Values estimated by a neural network for materials that may not exist

1. (100)-oriented tetragonal CaCu2Sb2 surface [P4/nmm, No. 129]: ML-r2SCAN+rVV10 surface energy 0.7 J/m²
2. CdSb2 [Pna21], (110) surface: ML-r2SCAN+rVV10 surface energy 0.4 J/m²
3. (01-12)-oriented rhombohedral Ir2PdSn4 surface [R-3m, No. 166]: ML-r2SCAN meta-GGA surface energy 1.1 J/m²
4. KAgLa2Te4 [Cmcm], (001) surface: ML-r2SCAN+rVV10 surface energy 0.5 J/m²
5. (131)-oriented monoclinic ScSb3Te6 surface [C2/c, No. 15]: ML-r2SCAN+rVV10 surface energy 0.3 J/m²
6. (102)-oriented chalcopyrite BeSnP2 surface: ML-r2SCAN meta-GGA surface energy 1.0 J/m²
7. (100)-oriented cubic Ba4GeAs4 surface [P-43n, No. 218]: ML-r2SCAN meta-GGA surface energy 0.5 J/m²
8. (10-11)-oriented trigonal Sr20Sc6Cu6H3O35 surface [P-31m, No. 162]: ML-r2SCAN meta-GGA surface energy 1.0 J/m²
9. Na2SnTe2S [P-1], (301) surface: ML-r2SCAN meta-GGA surface energy 0.2 J/m²
10. (201)-oriented orthorhombic Hf4CIr3 surface [Cmmm, No. 65]: ML-r2SCAN meta-GGA surface energy 1.9 J/m²
11. (102)-oriented tetragonal FeTiN surface [P4/nmm, No. 129]: ML-r2SCAN+rVV10 surface energy 2.3 J/m²
12. (001)-oriented monoclinic Ti3SnO7 surface [P21/m, No. 11]: ML-r2SCAN meta-GGA surface energy 0.6 J/m²
13. (112)-oriented tetragonal CuC3P2Te2 surface [P-4m2, No. 115]: ML-r2SCAN meta-GGA surface energy 0.3 J/m²
14. (10-13)-oriented trigonal Sc3Co8Sn surface [P3m1, No. 156]: ML-r2SCAN meta-GGA surface energy 1.9 J/m²
15. MgCd2BeTe4 [I-4], (101) surface: ML-r2SCAN+rVV10 surface energy 0.5 J/m²
16. (100)-oriented triclinic Rb2Cu(H2Cr2O7)2·2H2O surface [P-1, No. 2]: ML-r2SCAN meta-GGA surface energy 0.2 J/m²